Approximate values from a learned model for real and hypothetical materials

At the ML-DFT-r2SCAN level, a film of crystalline Ta₃HfN₄ on a-Al₂O₃ (remark: a learned potential made the glass; this method failed a lab check) shows an eWF of 4.7 eV.
At the ML-DFT-r2SCAN level, a film of Ba₃Ag on a-Al₂O₃ (remark: a learned potential made the glass; this method failed a lab check) shows an eWF of 3.3 eV.
According to ML-DFT-r2SCAN, a film of Ta₃Al on a-SiO₂ (remark: a learned potential made the glass; this method failed a lab check) has an eWF of 4.0 eV.
According to ML-DFT-r2SCAN, a film of Pt₃Pd on a-HfO₂ (remark: a learned potential made the glass; this method failed a lab check) has an eWF of 5.1 eV.
According to ML-DFT-r2SCAN, a film of Ru₃Tl on a-HfO₂ (remark: a learned potential made the glass; this method failed a lab check) has an eWF of 4.2 eV.
According to ML-DFT-r2SCAN, crystalline NbZrC2 on amorphous HfO2 (remark: a learned potential made the glass; this method failed a lab check) has an eWF of 4.0 eV.
At the ML-DFT-r2SCAN level, a film of Rh₃Sc on a-HfO₂ (remark: a learned potential made the glass; this method failed a lab check) shows an eWF of 4.2 eV.
At the ML-DFT-r2SCAN level, a film of crystalline Nb₃WC₄ on a-ZrO₂ (remark: a learned potential made the glass; this method failed a lab check) shows an eWF of 4.1 eV.